Estimates, from a fitted model

# ML-estimated band gap [eV]; ML-estimated mean atomic volume [Å³/atom]
Ca2B4H2O9 | 6.83 9.6
Cd4GeS6Co0.0015Ni0.0035 | 2.50 23
Ag0.6Li1.4ZrF2Se2O6 | 3.58 13.9
NaSiHO3 (C2/c, monoclinic) | 6.81 11.3
Ga1.68Cu0.32S2.6 | 2.56 20
Al0.9In0.1As0.76Sb0.24 | 1.74 25
Mn2NCl | 2.76 15.3
Sn2Sb2Te4Se | 0.51 31
Ba3La2SnS8 | 2.68 27
Eu4Sb3S7.6Se0.4Cl | 1.46 25
LaRbPb2Cl8 | 4.40 29
Rb2CdBr6 | 2.72 33
Bi(HS)3 | 2.29 17.6
GeCu0.5Se0.16Pb1.75S3.84 | 1.55 24
BaV1.94P0.06O6 | 2.76 15.3
Ta0.03Nb0.97AgSe2O7 | 3.07 14.1
CuBiPtO3 | 1.12 14.2
Ag2Bi2O3Br2 | 2.10 19.9
Ca0.7Sn0.3S | 2.35 24
Co0.25Ni0.75C2As2 | 1.28 17.3
K2RuO4 | 1.34 17.7
Br4HgSr | 3.52 32
MgCoP2O7 (C2) | 4.20 10.8
Ca8Sb4H2O | 1.27 25
Na2ZnGe2Te6 | 1.09 31
HfMn2O4 | 3.59 12.1
MgCl1.75Br0.25 | 7.10 23
As0.4P3.6Ag2O11 | 4.41 12.8
K2Sn(BiO3)2 | 2.88 17.1
BaPrPO | 1.50 25
Cr1.2CoAs0.8O4 | 2.53 11.4
Tl2As2PtS5 | 1.52 24